ML-r2SCAN predicts that TiNb3Al2C2 in P3m1 has a sunlight absorbed by an opaque piece of 48 %. ML-r2SCAN+rVV10 gives SrGdCl5 in C2/c, monoclinic (at 300 kelvin) a median free path (heat carriers) of 6 nm.